Estimates, from a fitted model

Columns: ML-estimated Young's modulus [GPa]; ML-estimated bulk modulus B [GPa]; ML-estimated thermal conductivity [W/(m K)]
Ta0.2V0.8C = 472, 297, 27
Cu4GeO = 91, 106, 15
N4OTiZr4 = 337, 227, 25
MnSbP = 148, 83, 3.7
Rb0.02Cs1.98GeO3 (Cmc21, No. 36) = 40.1, 38.1, 1.1
YSe4P = 41.3, 34.3, 2.0
La0.11Hf2.89 = 131, 104, 19
Fe0.9Ni0.1 (Im-3m, No. 229) = 185, 148, 55
NiZnSb = 108, 107, 61
Se0.96O0.04 = 23.3, 14.2, 1.1
MgTi3Ni4Bi3Sb = 128, 108, 3.1
Sc0.1Ti4.924Si2.44Ni0.536 = 227, 140, 7.6
Ti0.38Nb0.62C = 507, 280, 42
W4NbTi4N (Fm-3m, No. 225) = 281, 230, 18
Hf3H8 = 134, 131, 24
La0.8Ho2.2NbO7 = 192, 136, 0.9
Mn12Ti (I4/mmm, No. 139) = 200, 134, 7.6
Mn2B4W = 414, 259, 28
CuSc2S4 = 81, 89, 2.4
Al2(SrSi)3 = 83, 52, 6.6
TaY3S7 = 99, 72, 0.9
Ba0.92Li4Sb1.64Sn10.36 = 46.7, 41.5, 9
H8Se4.05S4.05 = 14.1, 10.0, 1.8
Ca4Ge = 35.6, 26.8, 1.1
Hf0.9Nb0.1B2 = 533, 257, 80
C4CeClH2S8 = 22.4, 17.9, 1.5
Ni4Sb10.51Sn1.49 = 107, 86, 20
In2Eu2Br2O5 = 96, 81, 3.4
La0.7Ho2.3NbO7 = 194, 138, 0.9
Ta0.97Al2.03 = 232, 151, 23
LaFe4N12 = 151, 113, 8
Si2Ru6B = 297, 273, 12